Rough figures, taken from calculations and perturbed at random.

Based on approximate r2SCAN meta-GGA, the free energy of solute segregation to grain boundaries for Cd in Co at 700 K is estimated at about -1.09 eV.
The approximate r2SCAN meta-GGA value of the free energy of solute segregation to grain boundaries for the Cu host with Pd solute at T = 550 K is about -0.1 eV.
Approximate r2SCAN meta-GGA | the Ir host with Ni solute at T = 850 K | free energy of solute segregation to grain boundaries | -0.14 eV
The short answer is that the approximate r2SCAN meta-GGA free energy of solute segregation to grain boundaries for the Ti host with F solute at T = 900 K is -0.15 eV.
Q: What is the approximate r2SCAN meta-GGA free energy of solute segregation to grain boundaries for the H impurity in HCP Co at T = 550 K? A: 0.07 eV.
Evaluating the free energy of solute segregation to grain boundaries for the Pd host with In solute at T = 550 K with approximate r2SCAN meta-GGA gives about 0.00 eV.
With approximate r2SCAN meta-GGA, the free energy of solute segregation to grain boundaries for the Ni host with Mo solute at T = 400 K is about 0.1 eV.
Here the free energy of solute segregation to grain boundaries for the Ta host with Be solute at T = 650 K is given by approximate r2SCAN meta-GGA as about -2.81 eV.
If you need the free energy of solute segregation to grain boundaries for F in Rh at 550 K, approximate r2SCAN meta-GGA gives -1.15 eV.
For Os in Al at 650 K, the free energy of solute segregation to grain boundaries at the approximate r2SCAN meta-GGA level of theory is about -0.58 eV.
Within approximate r2SCAN meta-GGA, the free energy of solute segregation to grain boundaries for the Mo host with Si solute at T = 600 K comes to about -1.15 eV.
The approximate r2SCAN meta-GGA data give the free energy of solute segregation to grain boundaries for the Pt host with C solute at T = 700 K as -0.22 eV.
What does approximate r2SCAN meta-GGA give for the free energy of solute segregation to grain boundaries of the Au host with Ba solute at T = 550 K? -1.7 eV.
Applied to the Ni host with In solute at T = 550 K, approximate r2SCAN meta-GGA gives the free energy of solute segregation to grain boundaries as about -0.8 eV.
